Output of a DFT surrogate

formula  space group  functional  splitting of the top two valence bands [eV]
C18H17N3O2  P21  ML-r²SCAN+rVV10  0.00
Al4Rb2O7  P-31m  ML-r2SCAN  0.02